Surrogate-model predictions

[ML-HSE06] HfO2, interstitial Cr with charge 0, monoclinic: energy barrier for diffusion (excluding formation) = 2.51 eV